At the ML-RPBE level, the (001) surface of Sc2PtIr in Amm2 shows an energy of adsorption of OH (GGA-RPBE) of -1.2 eV.